the (010) orthorhombic Ni3Pd8 surface [Cmmm] was studied in ML-r²SCAN, where its surface energy equals 1.70 J/m^2.

the (111) cubic Ag3AuCu2 surface [I4132] was studied in ML-r²SCAN+rVV10, where its surface energy equals 1.35 J/m^2.

The (11-1) surface of RbAgHg2Po4 [Cm] was studied in ML-r²SCAN+rVV10, where its surface energy equals 0.29 J/m^2.

the (0001) trigonal OSTi6 surface [P-31c] was studied in ML-r²SCAN, where its surface energy equals 1.87 J/m^2.

the (11-1) monoclinic AlAu3Sn surface [C2/m] was studied in ML-r²SCAN, where its surface energy equals 0.71 J/m^2.

Within ML-r²SCAN+rVV10, the (10-10) hexagonal BaNaP surface [P63/mmc] is found to have a surface energy of 0.64 J/m^2.

The (0001) surface of Au4InSn5 [P3m1] was studied in ML-r²SCAN, where its surface energy equals 0.49 J/m^2.

the (100) tetragonal Ba2Se3 surface [I41md] was studied in ML-r²SCAN+rVV10, where its surface energy equals 0.46 J/m^2.